Estimated by a model fitted to DFT

[estimated HSE06 hybrid DFT] ferroelectric orthorhombic HfO2, vacancy–As defect pair (VO–AsO): pairing energy (positive = bound) for neutral pair from neutral constituents = 2.58 eV